Surrogate-model predictions

Formula & Space group & Case & Theory & Remark & Result \\
\hline
cubic diamond (C) & - & titanium at a carbon site beside silicon replacing a carbon atom & estimated HSE06 & shallow levels aren't counted & E(0/-1) − E_VBM 4.36 eV \\
4H-SiC & P63mc & first-neighbour pair formed by a single Co interstitial and substitutional Cl on the C site & estimated HSE06 & - & binding energy (positive if they attract) (Cl_C(-1) + Co_i(0) → Cl_C–Co_i(-1)) 1.2 eV \\
zinc-blende CdTe & - & Cu on Cd moving with a neighbouring V_Cd in charge state -2 & ML-HSE06 & - & energy barrier for diffusion (excluding formation) 1.27 eV \\
HfSiO4 & - & Ag interstitial [+2], zircon-type & surrogate r2SCAN & - & rate-limiting migration barrier 0.29 eV \\
InP & F-43m & Sc migration by the interstitial mechanism, zinc-blende, charge +3 & estimated r2SCAN & - & rate-limiting migration barrier 1.66 eV \\
θ-Al2O3 & - & Br(O) diffusing via V(O) carrying total charge +1 & ML-r2SCAN & - & migration energy 4.22 eV \\
monoclinic HfO2 & - & interstitial Li atom paired with one Cu atom in an interstitial position at nearest-neighbour distance & surrogate HSE06 & - & stabilization energy of the pair in Cu_i(-1) + Li_i(-1) → Cu_i–Li_i(-2) 0.32 eV \\
wurtzite ZnO & - & Cl_O-P_O pair & ML-estimated HSE06 & - & binding energy for E_F pinned at the valence band's top -0.89 eV \\
ZnTe & - & Si on the Te site paired with a Te vacancy carrying total charge 0, zinc-blende & estimated r2SCAN & - & migration barrier 1.7 eV \\
In0.5Ga0.5As, with In and Ga in alternate (001) planes (the real alloy is mostly random) & - & Mg_In-In_i complex & estimated HSE06 & - & pair binding energy (Mg_In(-1) + In_i(+3) → Mg_In–In_i(+2)) 1.49 eV \\
InGaZnO4 & P2/m & one Si atom in place of a host Ga atom in the first coordination shell of Lu on the In sublattice, an ordered alloy & ML-estimated HSE06 & - & equilibrium binding energy at the valence band's top 0.05 eV \\
bixbyite In2O3 & - & nearest-neighbor pair of a missing In atom and substitutional Si on the O sublattice & ML-HSE06 & shallow levels aren't counted & ε(+5/+3) above the valence band maximum 1.4 eV \\
zinc-blende BAs & - & Mo atom at an interstitial site [+3] & estimated r2SCAN & - & hopping barrier for long-range diffusion 2.73 eV \\
cubic CaF2 & - & nearest-neighbor pair of As replacing a F atom and As at a F site & ML-predicted HSE06 & shallow levels aren't counted & 0/-1 thermodynamic level (from VBM) 5.55 eV \\
w-AlN & - & nearest-neighbor pair of oxygen replacing a nitrogen atom and substitutional oxygen on the nitrogen sublattice & ML-predicted HSE06 & - & complex binding energy, O_N(-1) + O_N(-1) → O_N–O_N(-2) 0.33 eV \\
HfZrO4 & Pc & complex of a carbon atom occupying an oxygen site and a beryllium interstitial, an ordered alloy & surrogate HSE06 & shallow levels aren't counted & ε(+8/+6) − E_V 2.27 eV \\
sphalerite (ZnS) & - & H_i interstitial beside carbon in place of one sulfur atom & ML-estimated HSE06 & - & binding energy when E_F lies at the conduction band's bottom 0.5 eV \\
ZnSe & - & -2 state of Ni_Zn with a neighbouring V_Zn, zinc-blende & ML-HSE06 & - & migration barrier 1.43 eV \\
wurtzite GaN & - & Se_N substitution next to a Ta_Ga substitution & ML-HSE06 & - & stabilization energy of the pair in Se_N(+1) + Ta_Ga(+2) → Se_N–Ta_Ga(+3) -1.15 eV \\
ZrO2 & - & Nb interstitial carrying total charge +2, monoclinic & ML-HSE06 & - & migration energy 2.59 eV \\
tetragonal SrTiO3 & I4/mcm & H_i interstitial beside an Ag atom occupying a Sr site & surrogate HSE06 & - & binding energy of the pair in charge state 0 0.34 eV \\
B1 MgO & - & F on O's site next to Zn on Mg's site & ML-HSE06 & - & binding energy of the complex formed via F_O(+1) + Zn_Mg(0) → F_O–Zn_Mg(+1) 0.2 eV \\
bulk 2H-WSe2 & - & Al on W's site next to K on W's site & ML-HSE06 & - & charge-neutral pair binding energy 1.79 eV \\
β-Ga2O3 & - & K substituting for Ga next to Zn in place of one Ga atom & estimated HSE06 & - & charge-neutral pair binding energy 0.78 eV \\
Ta & Im-3m & Ca migration by the vacancy mechanism, bcc, on Ta's site, paired with a vacancy of Ta & ML-predicted r2SCAN & - & migration energy 1.08 eV \\
Si2N2O & Cmc21 & Mo on interstitial sites with charge +1, orthorhombic & ML-estimated HSE06 & - & migration barrier 0.5 eV \\
Sc2O3 & Ia-3 & As migration by the interstitial mechanism, bixbyite, charge +1 & estimated r2SCAN & - & activation energy for migration 1.32 eV \\
h-BN & P63/mmc & Ge on B's site next to interstitial C & ML-estimated HSE06 & - & energy released by the reaction Ge_B(-1) + C_i(0) → Ge_B–C_i(-1) 2.34 eV \\
rutile TiO2 & - & S substituting for O paired with Si in place of one Ti atom & ML-estimated HSE06 & shallow levels aren't counted & +4/+2 ionization level above the VBM 1.44 eV \\
bulk 2H-MoS2 & - & Ta interstitial, q = +5 & ML-estimated r2SCAN & - & migration barrier 1.53 eV \\
C-type Y2O3 & - & Ca on Y's site next to I on O's site & surrogate HSE06 & - & binding energy (positive if they attract) (Ca_Y(0) + I_O(+2) → Ca_Y–I_O(+2)) 1.54 eV \\
rhombohedral LiTaO3 & - & interstitial In atoms in the +3 charge state & estimated r2SCAN & - & migration barrier 2.49 eV \\